Estimates for ideal, clean interfaces

## SrTe (100) covered by Be (0001)
ML-predicted r2SCAN+rVV10 results
remark: this method failed a lab check: work of separation
work of separation: 0.7 J/m2

## RuSi (110) covered by Co₂FeAl (110)
ML-predicted r2SCAN+rVV10 results
remark: this method failed a lab check: work of separation
work of separation: 4.2 J/m2

## AuSn (101̄1) covered by ZrRu (110)
ML-predicted r2SCAN+rVV10 results
work of separation: 2.9 J/m2

## NaMgF₃ (101) covered by fcc Co (100)
ML-predicted r2SCAN+rVV10 results
remark: this method failed a lab check: work of separation
work of separation: 0.5 J/m2

## RbLaSe₂ (0001) covered by LaMg₃ (111)
ML-predicted r2SCAN+rVV10 results
remark: this method failed a lab check: work of separation
work of separation: 0.4 J/m2

## Re (101̄0) covered by YGe (001)
ML-predicted r2SCAN+rVV10 results
work of separation: 3 J/m2

## FeSi₂ (010) covered by BaPd (111)
ML-predicted r2SCAN+rVV10 results
remark: this method failed a lab check: work of separation
work of separation: 2.1 J/m2

## Cmcm HfGe2(010) on Imm2 Cu2SnTe3(101)
ML-predicted r2SCAN+rVV10 results
work of separation: 1.4 J/m2